Machine-learning estimates for real and hypothetical materials (not simulated directly):

compound, space group, functional, modulus of elasticity in shear [GPa]
cubic Zr5P6N4, #225, ML-r2SCAN, 78
Be4Fe3Co2Ni2Ir, P2/m, ML-r2SCAN, 110
monoclinic Sr2AlNi4Bi2Pd3, #12, ML-r2SCAN+rVV10, 26.9
InGaTe2, R3m, ML-r2SCAN, 11.0
Ti3W10C13, R-3m, ML-r2SCAN, 249
tetragonal Bi2Ba4Cu2HgO10, #139, ML-r2SCAN, 41.9
triclinic ZnZrO3, #1, ML-r2SCAN+U, 64
triclinic LuY2CuO6, #2, ML-r2SCAN, 67
tetragonal ScBi3O6, #121, ML-r2SCAN, 28.5
orthorhombic YSb2, #62, ML-r2SCAN+rVV10, 36.0
orthorhombic La2Mg4MnCu, #38, ML-r2SCAN, 22.9
cubic Ca4B6O13, #217, ML-r2SCAN, 65
monoclinic LiPu4O12, #3, ML-r2SCAN, 38.5
Sr3Y9Sc3Ru5O35, P-1, ML-r2SCAN+rVV10, 76
Fe53P, R32, ML-r2SCAN+rVV10, 58
monoclinic CrAs(PO4)2, #11, ML-r2SCAN+U, 48.9